## Hf2ZnIn8 in P4/mmm
ML-DFT (r2SCAN) results
elastic constant (C12): 52 GPa

## Zr2NiPtCo2Al2 in P-4m2
ML-DFT (r2SCAN) results
elastic constant (C12): 87 GPa

## CoCd2Ti3(PO4)6 in P1
ML-r²SCAN+U results
distance to the next conduction band of its spin: 0.0 eV

## CaHfBi2PbO7 in Cmce
ML-r²SCAN+rVV10 results
estimated least direct gap slope with log volume: 1.9 eV

## Li8ZrO6 in P63cm, at 300 K
ML-DFT (r2SCAN) results
median lifetime (heat carriers): 6 ps

## Au7Si in P4/nmm
ML-DFT (r2SCAN) results
Debye temperature: 131 K

## La4Si3 in I-43d
ML-DFT (r2SCAN) results
states at Fermi level: 0.031 per eV per atom

## HeK3Rh3Se6 in P3m1
ML-r²SCAN shifted to the HSE06 gap + spin-orbit coupling results
refractive index at 589 nm: 3.7

## Ca3Pd2Ag in Cmmm
ML-DFT (r2SCAN) results
interband ε2 (2 eV): 7

## SrLa2In2 in P4/mbm
ML-DFT (r2SCAN) results
permittivity at 633 nm (ε2): 15

## CoPd2H2 in R-3m
ML-DFT (r2SCAN) results
Debye temperature: 365 K

## TlV2Cr3F18 in Cmmm
ML-r²SCAN+U results
Curie Weiss temperature: -18 K

## Sc6NiP2Se3 in C2/m
ML-DFT (r2SCAN) results
interband ε2 (5 eV): 9

## SrPd2Zn9 in I41/amd
ML-DFT (r2SCAN) results
mean interband ε2 from 800 to 2500 nm: 57

## Ta4CN4 in I4/m
ML-DFT (r2SCAN) results
cohesive energy: 7.6 eV/atom

## ordered Li3Al0.5Ga0.5F6 in F-43m
ML-DFT (r2SCAN) results
distance to the next conduction band: 2.6 eV

## FeCoSi2 in P21
ML-DFT (r2SCAN) results
resistivity times mean free path: 113 ×10⁻¹⁶ Ω m²

## HfAl2O5 in P-1
ML-DFT (r2SCAN) results
highest polar longitudinal frequency: 871 cm-1

## ordered GaSb0.5P0.5 in I-42d, at 300 K
ML-DFT (r2SCAN) results
four phonon percent of heat carrying phonons scattering: 10

## YCo2In in Fm-3m
ML-DFT (r2SCAN) results
permittivity at 633 nm (ε2): 18

## LiBe4As3 in R3m
ML-DFT (r2SCAN) results
refractive index: 3.0

## Gd2O2Se (gadolinium oxyselenide) in P-3m1
ML-r²SCAN and HSE06 results
refractive index: 2.3

## KSmBeF6 in P21/m, at 300 K
ML-DFT (r2SCAN) results
lattice thermal diffusivity: 0.5 mm²/s

## amorphous lanthanum hafnium oxide (Hf/(La+Hf) = 0.38)
ML-r²SCAN+rVV10 results
remark: a learned potential made the glass
mean coordination of the cations: 6.5

## Mg7Nb15Co7Rh in P4bm
ML-DFT (r2SCAN) results
resistivity times mean free path along worst axis: 61 ×10⁻¹⁶ Ω m²

## Pd3Ag in C2/m
ML-DFT (r2SCAN) results
Poisson ratio: 0.36

## Li3Mg2MoO6 in C2/m
ML-r²SCAN+U shifted to the HSE06 gap results
direct absorption at 589 nm: 0 per μm

## Sr3Zr4Ti2Zn3N12 in Cmcm
ML-DFT (r2SCAN) results
hole Frohlich coupling: 1.4

## SrAgGa6 in P-1
ML-DFT (r2SCAN) results
hydrostatic bulk modulus: 57 GPa

## Y2Rh5Pd2 in P4/mmm
ML-DFT (r2SCAN) results
elastic constant (C66): 78 GPa

## CaAu2B2 in Fddd, neutral calcium vacancy (VCa), Ca-rich
ML-DFT (r2SCAN) results
change of net moment: 0.0 μB

## La2ZnRh3P4 in P-4m2
ML-DFT (r2SCAN) results
elastic constant (C12): 89 GPa